Machine-learning estimates for real and hypothetical materials (not calculations).

ML-r²SCAN+rVV10 run on SnKS3 (space group R-3, #148) finished: E_f = -0.77 eV atom⁻¹